intermetallic TiAu2Zn2 [Pbam] / ML-DFT (r2SCAN) / ⟨ε2^inter⟩ (800–2500 nm) 34.8